Surrogate-model predictions.

Compound, Symmetry, Method, Formation enthalpy [eV per atom]
K₂CuAl₇, Cmcm, ML-DFT-r2SCAN, -0.02